- La-Ag-Sc compound La8AgSc2 (space group Immm): ML-r²SCAN plasmonic quality −ε1/ε2 at 633 nm 0.60
- thallium strontium gallium fluoride (TlSrGaF6) (space group P312): ML-r²SCAN vibrational free energy (50 K) 40.5 meV/atom
- Ra-Pt-Au-Sn compound Ra2Pt4Au3Sn (space group R-3m): ML-r²SCAN highest plasma frequency 4.21 eV
- SrIrGa5 (space group P4/mmm): ML-r²SCAN elastic constant (C33) 131 GPa
- Ta-Zn-Ga-Fe compound Ta4ZnGa3Fe16 (space group I4/mmm): ML-r²SCAN largest atomic moment 2.73 μB
- barium manganese oxide (Ba6MnO8) (space group Fm-3m): ML-r²SCAN+U distance to the next conduction band of its spin 0.16 eV
- zinc scandium sulfide (ZnSc2S4) (space group Fd-3m), iron substitutional on scandium: ML-DD-RSH-CAM (remark: further charges may be stable) transition level below conduction band (+1/0) 1.48 eV
- Al2MgSe2Te2 (space group P1), T/K = 300: ML-r²SCAN+rVV10 lattice thermal conductivity 6.7 W/(m K)
- Ag4AlF4Ga3H12 (space group P61): ML-r²SCAN+rVV10 electron mass (along c) 0.55 m_e
- La-Bi compound LaBi4 (space group I4/mmm): ML-r²SCAN elastic constant (C33) 62 GPa
- neodymium beryllium oxide (Nd2BeO4) (space group Pna21): ML-r²SCAN (remark: 4f moments left out) net moment 0.000 μB/atom
- vanadium tungsten nitride (V2W7N10) (space group Pmm2): ML-r²SCAN longitudinal sound speed 7.07 km/s
- CCaNb2P2 (space group P-3m1): ML-r²SCAN density 5.13 g/cm³
- Mg-Cu-Au compound Mg3CuAu4 (space group P4/mmm): ML-r²SCAN rms Fermi velocity 12.2 ×10⁵ m/s
- rhodium aluminum germanide (Rh4Al11Ge) (space group Pmmm): ML-r²SCAN lowest plasmon 18.5 eV
- Rb2Na3GaO4 (space group Ibam): ML-r²SCAN hole mass (along c) 5.5 m_e
- BaCaO6TmV (space group R-3): ML-r²SCAN minimum lattice thermal conductivity 1.24 W/(m K)
- Fe7ScN2 (space group Fm-3m): ML-r²SCAN resistivity times mean free path 18.9 ×10⁻¹⁶ Ω m²
- AlInMo4O12Si (space group P-1): ML-r²SCAN+U estimated least direct gap 1.47 eV
- non-crystalline SiO2-K2O-P2O5-B2O3 (13.2 mol% K2O, 8.2 mol% P2O5 and 4.4 mol% B2O3, balance SiO2): ML-r²SCAN+rVV10 (remark: a learned potential made the glass) mean coordination of the cations 4.56
- non-crystalline Al2O3-TiO2-La2O3 (38.7 mol% TiO2 and 13.7 mol% La2O3, balance Al2O3): ML-r²SCAN with HSE06's shift (remark: a learned potential made the glass; this method failed a lab check) refractive index at 633 nm 1.923
- B38H8F20Mo2N2O8 (space group P-1): ML-r²SCAN+rVV10 distance to the next conduction band 0.21 eV
- BiSi2V8 (space group C2/m): ML-r²SCAN reflectance (550 nm) 54.6 %
- Y-Co-Mo compound YCo7Mo24 (space group Fm-3m): ML-r²SCAN cohesive energy 5.35 eV/atom